Neural-network predictions for materials that may not exist (not simulated directly)

ML-DFT (r2SCAN) run on TiNbB4 (P6/mmm) finished: volume = 8.9 Å³/atom